## spinel MgY₂Se₄
ML-r²SCAN results
electron polaron coupling constant α: 1.28

## Ba6Hf4Te7S7 in Cc
ML-r2SCAN+rVV10 and r2SCAN results
electron polaron coupling constant α: 1.75